Machine-learning estimates, not calculations

## Hf0.5Zr0.5O2 in hafnia's polar orthorhombic form, with Hf and Zr in alternate (001) planes, Cu(i), q = +1
surrogate r2SCAN results
activation energy for migration: 1.14 eV

## TiO2 in P42/mnm, Si migration by the interstitial mechanism, rutile, charge +2
surrogate HSE06 results
energy barrier for diffusion (excluding formation): 1.05 eV

## Al2O3 in C2/m, Lu migration by the vacancy mechanism, θ-phase, on Al's site, paired with a vacancy of Al, charge -3
ML-estimated HSE06 results
migration energy: 2.74 eV

## GaP in F-43m, Ta migration by the interstitial mechanism, zinc-blende, charge +3
ML-estimated r2SCAN results
long-range migration barrier: 1.75 eV

## HfO2 in Pca21, vacancy-mediated Se diffusion, polar orthorhombic, on O's site, paired with a vacancy of O, charge +2
estimated r2SCAN results
energy barrier for diffusion (excluding formation): 2.01 eV

## SiGe in F-43m, Y migration by the interstitial mechanism, ordered zinc-blende, charge +3
ML-predicted r2SCAN results
long-range migration barrier: 1.58 eV

## YOF in R-3m, Hf migration by the vacancy mechanism, rhombohedral, on Y's site, paired with a vacancy of Y, charge -2
surrogate r2SCAN results
migration barrier: 3.34 eV

## SiC in F-43m, Cd migration by the vacancy mechanism, 3C, on C's site, paired with a vacancy of C, charge +2
surrogate r2SCAN results
migration energy: 5.15 eV